{"formula": "(102) MgCd2BeSe4 surface", "sg": "#82", "xc": "ML-r²SCAN+rVV10", "surface energy [J/m2]": 0.6}
{"formula": "(10-11) Hf2NI2 surface", "sg": "#165", "xc": "ML-r²SCAN", "surface energy [J/m2]": 0.2}